Properties predicted by machine learning for materials that may not exist (not simulated directly)

[ML-r2SCAN+rVV10 with HSE06 band edges] R-3m B13C2(0001) on Cmcm SnSe(010) (remark: this method failed a lab check): φBn = 0.11 eV